Surrogate-model predictions

When Be(101̄0) deposited on ZnP₂(001) is calculated with ML-predicted r2SCAN+rVV10 (remark: this method failed a lab check: work of separation), the work of interfacial separation is 1.3 J/m^2.